Rough figures, taken from calculations and perturbed at random.

The entry for Cd replacing Al or Ga at the interface of Al₀.₂₅Ga₀.₇₅As grown on GaAs(001) (1.56×10¹⁴ per cm²) records the approximate r²SCAN E(Ga site, 7th GaAs atomic layer) − E(main interface site) as -0.03 eV.
Q: What is the approximate r²SCAN metastable trap level Et − Ev (2+/1+) for the arsenic-chlorine pair (As_Si–Clᵢ) in diamond cubic Si (No. 227)? A: 0.46 eV.
The value we adopt for the approximate r²SCAN binding energy Eb (V_O× + V_O• ⇌ (V_O-V_O)•, energy cost of separating the pair) of a vacancy of O next to a vacancy of O in rhombohedral LaAlO3 (R-3c) is about 0.46 eV.
In approximate HSE06, the binding energy Eb (Cd_In′ + Cd_In′ ⇌ (Cd_In-Cd_In)′′, energy cost of separating the pair) associated with the cadmium-cadmium pair (Cd_In–Cd_In) in cubic InP (No. 216) is -0.50 eV.
Entry for monoclinic V₂O₅ (001) covered by orthorhombic Sr₃As₄ (010): approximate r2SCAN+rVV10 with HSE06 band edges VBO (Sr₃As₄ − V₂O₅) = 2.36 eV.
Estimated shift of the VBO and CBO (AlAs − GaAs) for interfacial As-site O in the AlAs/GaAs(001) heterostructure (1.56×10¹⁴ per cm²) (remark: a nearly equal site gives another shift) (approximate r²SCAN): about 0.04 eV.
